# Approximate values from a learned model for materials that may not exist

| crystal | method | interface energy [J/m²] |
|---|---|---|
| V2AlC on AlSb(110) | ML-DFT (r2SCAN) | 1.19 |
| IrGe on ZnTe(110) | ML-DFT (r2SCAN) | 1.11 |